Provenance: each value below was estimated by a machine-learned model emulating the named method, and none was calculated or measured. Some random noise has been added.

Note that the ML-predicted HSE06 binding energy for neutral pair from neutral constituents (isolated defects minus complex) for a vacancy–Cl defect pair (V_Ga–Cl_i) in zinc blende GaAs (F-43m, No. 216) is about 2.2 eV.
With the ML-predicted HSE06 functional, the binding energy Eb (positive means attraction) for neutral defects for the Cr_Sn–As_O center in rutile tin dioxide (#136) works out to 1.19 eV.
The table lists the ML-predicted HSE06 binding energy for neutral defects (isolated defects minus complex) for the P–W complex (P_N–W_i) in sinoite (disilicon dinitride oxide) as about 0.7 eV.
Estimated E_bind (energy cost of separating the pair) for neutral defects for a Mn–Na defect pair (Mn_B–Naᵢ) in h-BN (P6₃/mmc) (ML-predicted HSE06): 1.4 eV.
When C on Ge's site next to interstitial Pt in rutile GeO2 (P42/mnm) is treated with ML-predicted HSE06, the binding energy (positive if they attract) (between neutral defects) is about 3.82 eV.
For a complex of fluorine incorporated on the carbon sublattice and platinum incorporated on the silicon sublattice in 4H-silicon carbide, the ML-predicted HSE06 pair binding energy (> 0 is attractive) for neutral defects is 4.7 eV.
Result for Bi on Mo's site next to interstitial Mo in 2H-MoS2 (P63/mmc), ML-predicted HSE06 level, binding energy of the complex for neutral defects (isolated defects minus complex): 1.83 eV.
We report the ML-predicted HSE06 binding energy (energy cost of separating the pair) for neutral pair from neutral constituents for the v_O–Mn_i pair in cubic In2O3 as 0.5 eV.
Within ML-predicted HSE06, the binding energy (positive if they attract) (between neutral defects) for interstitial F next to interstitial O in monoclinic ZrO2 (P21/c) comes to 0.3 eV.
Modelling the (Si(Zn)–Sb(Se)) defect complex in zinc-blende ZnSe with ML-predicted HSE06, one finds that the complex binding energy (neutral defects, positive if bound) is about 3.2 eV.
The ML-predicted HSE06 number for the complex binding energy for neutral pair from neutral constituents (isolated defects minus complex) of a palladium interstitial paired with a sodium interstitial in quartz-type GeO2 is 1.04 eV.
We consider the Fe_Al–Cr_i center in AlAs, for which the ML-predicted HSE06 E_bind (energy cost of separating the pair) for neutral defects is about 1.6 eV.
What does ML-predicted HSE06 give for the complex binding energy (neutral pair from neutral constituents, isolated defects minus complex) of interstitial S adjacent to the In vacancy (Sᵢ–V(In)) in cubic In₂O₃? about 7.32 eV.
